Sr2RhZn2 (C2/m) | ML-r2SCAN | plasma frequency 2.99 eV